These calculated values have been blurred a little, so none is exact.

The migration barrier along [0 0 1] that approximate hybrid DFT (HSE06) assigns to Vac<sub>N</sub>-mediated C<sub>N</sub> diffusion in Si<sub>2</sub>N<sub>2</sub>O (Cmc2<sub>1</sub>, #36, orthorhombic, neutral charge state) is 5.6 eV.
With exchange and correlation described by approximate DFT (r2SCAN), the E(impurity at interface) − E(impurity in bulk Si) for interstitial hydrogen at the interface of silicon grown on (001)-oriented Si<sub>0.75</sub>Ge<sub>0.25</sub> (1.66·10¹⁴ at./cm²) (remark: the alloy is an ordered stand-in) is 0.02 eV.
The value we adopt for the approximate DFT (r2SCAN) segregation free energy at grain boundaries (ΔF<sub>seg</sub>) of Zn in Rh at 450 K is about -0.24 eV.
The entry for the O–Zr complex (O<sub>i</sub>–Zr<sub>In</sub>) in c-In<sub>2</sub>O<sub>3</sub> records the approximate PBE0 association energy for (Zr<sub>In</sub>–O<sub>i</sub>)<sup>+</sup> formed from Zr<sub>In</sub><sup>+</sup> + O<sub>i</sub><sup>0</sup> (isolated defects minus complex) as about 0.70 eV.
For Vac<sub>Y</sub>-mediated Hf<sub>Y</sub> diffusion in YOF (R-3m, #166, rhombohedral, 2- charge state), approximate DFT (r2SCAN) gives the E<sub>mig</sub> within the (0 0 1) plane as 2.9 eV.
This section concerns RbO(011) (Immm) on BN(0001) (P6<sub>3</sub>/mmc), whose work of separation W<sub>sep</sub> in approximate r²SCAN+rVV10 is about 0.16 J/m².
The value we adopt for the approximate hybrid DFT (HSE06) double acceptor level (-/2-) above E<sub>v</sub> of the Hf–Ca complex (Hf<sub>Al</sub>–Ca<sub>Al</sub>) in AlN (remark: at or just beyond a band edge in HSE06) is about 6.0 eV.
For reference, the approximate r²SCAN+rVV10 with HSE06 band edges p-SBH for monolayer MoSe2 on Zr(10-10) (remark: the sheet didn't stay whole; this method failed a lab check: a barrier's change between two contacts, against spectra) is 0.4 eV.
[approximate DFT (r2SCAN)] The energy to transfer the dopant from the AlAs interior to the interface for Al- or Ga-site Ge at the AlAs-on-GaAs(001) interface (1.56·10¹⁴ at./cm²) is 0.01 eV.
The approximate hybrid DFT (HSE06) metastable double donor level (2+/+) below E<sub>c</sub> for the H–As complex (H<sub>i</sub>–As<sub>Si</sub>) in 4H-SiC is about 1.17 eV.
Note on sample 4 of silicon contacted by amorphous Hf<sub>0.50</sub>Si<sub>0.50</sub> with the Si atom at site 4 of plane 2 (adjacent to 1 Hf and 4 Si) replaced by In: segregation energy with respect to a bulk site with approximate r²SCAN (VASP, relaxed, k points: 4, spin orbit: False) is about -1.65 eV.
What does approximate hybrid DFT (HSE06) give for the triple acceptor level (2-/3-) above E<sub>v</sub> of the vacancy–Be complex (Vac<sub>B</sub>–Be<sub>B</sub>) in hexagonal BN (remark: Be_B–v_B(-3) may not be converged; Be_B–v_B can rearrange into a lower defect)? 3.94 eV.
Here the band offset VBM(MgPSe<sub>3</sub>) − VBM(BiClTe) for BiClTe/MgPSe<sub>3</sub> bilayer (remark: this method failed a lab check: barrier for holes) is given by approximate r²SCAN+rVV10 with HSE06 band edges as -0.58 eV.
For the Y–Ta complex (Y<sub>Hf</sub>–Ta<sub>Hf</sub>) in ferroelectric orthorhombic HfO<sub>2</sub> (remark: some electrons of Ta_Hf–Y_Hf(-4) may be the host's own; some electrons of Ta_Hf–Y_Hf(-5) may be the host's own; Ta_Hf–Y_Hf(-5) may not be converged), the approximate hybrid DFT (HSE06) transition level (4-/5-) above E<sub>v</sub> is 5.70 eV.
For reference, the approximate DFT (r2SCAN) energy for Al-site substitution in the Al<sub>0.5</sub>Ga<sub>0.5</sub>As interior with respect to the main interfacial site for Al- or Ga-site Mn at the Al<sub>0.5</sub>Ga<sub>0.5</sub>As-on-GaAs(001) interface (1.56·10¹⁴ at./cm²) is 0.0 eV.
The approximate dielectric-dependent hybrid + SOC value of the band offset CBM(β-Ga<sub>2</sub>O<sub>3</sub>) − CBM(β-Al<sub>0.25</sub>Ga<sub>1.75</sub>O<sub>3</sub>) for β-Al0.25Ga1.75O3/β-Ga2O3 on β-In0.25Ga1.75O3(001) is about -0.15 eV.
Property: energy for Al-site substitution in the In<sub>0.5</sub>Al<sub>0.5</sub>P interior with respect to the main interfacial site; system: Mg in place of Al, Ga or In at the interface of In0.5Al0.5P on In0.5Ga0.5P(001) (1.55×10¹⁴ per cm²); approximate DFT (r2SCAN) value: 0.10 eV.
Approximate hybrid DFT (HSE06) predicts the E<sub>mig</sub> within the (0 0 1) plane for Sb interstitial migration in AlN (1- charge state) (remark: r2SCAN's barrier changed by +0.52 eV from the smaller supercell to the larger, so it may not be converged in the cell's size) to be 2.2 eV.
